At the ML-r²SCAN+rVV10 level, the (10-1) surface of TlYGeS4 (P21/m) shows a VBM depth below vacuum of 5.6 eV.
According to ML-r²SCAN+rVV10, As4CsRb7Se18(110) surface (Cmme, no. 67) has a VBM depth below vacuum of 4.5 eV.
According to ML-r²SCAN+rVV10, a (111) slab of cesium scandium gallium fluoride Cs2ScGaF6 (Fm-3m, no. 225) has a VBM depth below vacuum of 5.1 eV.
According to ML-r2SCAN, the (20-1) surface of TlRh5S8 (C2/m) has a VBM depth below vacuum of 4.9 eV.
At the ML-r2SCAN level, the (010) surface of LaAl3N4 (Cm) shows a VBM depth below vacuum of 3.6 eV.
According to ML-r²SCAN+U, CrHfO6Sb(10-12) surface (P-31c, no. 163) has a VBM depth below vacuum of 6.0 eV.
At the ML-r2SCAN level, Al6CdCu8F32Sn(011) surface (P-1, no. 2) shows a VBM depth below vacuum of 5.4 eV.
According to ML-r2SCAN, a (11-22) slab of lithium strontium copper fluoride LiSrCuF6 (P312, no. 149) has a VBM depth below vacuum of 8.0 eV.
According to ML-r²SCAN+U, a (53-2) slab of sodium molybdenum oxide Na4MoO5 (Cc, no. 9) has a VBM depth below vacuum of 4.3 eV.
At the ML-r²SCAN+rVV10 level, the (102) surface of Si2AuAlTe4 (I-42m) shows a VBM depth below vacuum of 5.0 eV.
According to ML-r2SCAN, the (010) surface of Zn2SnSiN4 (Pc) has a VBM depth below vacuum of 5.4 eV.
According to ML-r2SCAN, the (10-10) surface of Pr4NS3Cl3 (P63mc) (remark: 4f levels left out) has a VBM depth below vacuum of 5.9 eV.